Compound & Space group & System & Method & Remark & Ionization energy [eV] \\
\hline
CaDy2NiO5 & Immm & (010) surface, from the bulk band edges & ML-r²SCAN+U & 4f levels left out & 5.66 \\